Machine-learning estimates, not calculations

* orthorhombic TiSi(001)/cubic TiC(100): estimated r2SCAN+rVV10 ideal work of separation 2.53 J/m²
* orthorhombic CoB(210)/perovskite LaRhO₃(001): estimated r2SCAN+rVV10 (remark: this method failed a lab check: work of separation) ideal work of separation 2.36 J/m²
* Pm-3m HoTl(100) on Fd-3m ZnGa2O4(100): estimated r2SCAN+rVV10 (remark: this method failed a lab check: work of separation) ideal work of separation 4.22 J/m²
* tetragonal TiAl(001)/tetragonal SrGa₄(112): estimated r2SCAN+rVV10 ideal work of separation 3.15 J/m²